Estimates from a network trained on simulations for real and hypothetical materials (not first-principles results):

We ran ML-r2SCAN on NaUTaO6 in Imma and found that its conduction-band effective mass is 26.2 m_0.
We ran ML-r2SCAN on BeZn2P2 in I-42d and found that its conduction-band effective mass is 0.34 m_0.